Estimated by a model fitted to DFT

Calculations on the orthorhombic MoP₂(010)/tetragonal WSi₂(001) interface with ML-r2SCAN+rVV10 yield a work of separation W_sep of 2.23 J/m².